A fitted model's guesses for known or invented materials (not calculations)

When AlRuTi2 (space group P4/mmm) is calculated with ML-r2SCAN, the estimated bandgap is 0.00 eV.
We ran ML-r2SCAN+rVV10 on amorphous Ni (2.406 g/cc) (remark: a learned potential made the glass) and found that its Young modulus is 164 GPa.
When Pd2B on Si(111), with segregated Sc is calculated with ML-r2SCAN with HSE06 band edges (remark: this method failed a lab check), the Φ_Bn is 0.46 eV.
We ran ML-r2SCAN on LiMn8N12 (space group P-6m2) and found that its intrinsic resistivity at 300 K is 80 μΩ cm.
We ran ML-r2SCAN with hybrid band edges on the amorphous Pr0.8In0.2O1.5/GaN heterojunction (remark: a learned potential made the glass; this method failed a lab check; 4f levels left out) and found that its E_c(Pr0.8In0.2O1.5) - E_c(GaN) is 0.59 eV.
When a marcasite-type CuSe2(010) contact to hexagonal Al5C3N(0001) is calculated with ML-r2SCAN+rVV10 with HSE06 band edges (remark: this method failed a lab check), the Φ_Bn is 1.92 eV.
When amorphous (Al2O3)0.527(ZrO2)0.397(SiO2)0.076 is calculated with ML-r2SCAN+rVV10 (remark: a learned potential made the glass), the volumetric mass density is 3.84 g cm⁻³.
When the (100) surface of Ca3Pt (space group Pnma) is calculated with ML-RPBE, the O adsorption energy (RPBE) is -2.34 eV.
We ran ML-r2SCAN+rVV10 on YAlO3(010) (orthorhombic perovskite structure) covered by Na(110) (remark: this method failed a lab check) and found that its W_sep is 1.71 J m-2.
We ran ML-r2SCAN+rVV10 on the SrN3Cl(001) surface (space group P2_1/m) and found that its E_vac − E_VBM is 6.50 eV.
When SrSb2F12 (space group P-1) is calculated with ML-r2SCAN+rVV10, the enthalpy of formation is -2.94 eV/atom.
When a neutral O vacancy in YCu3Al2Nb2O12 (space group Pn-3) (O-rich) is calculated with ML-r2SCAN, the defect formation enthalpy ΔH_f is 4.50 eV.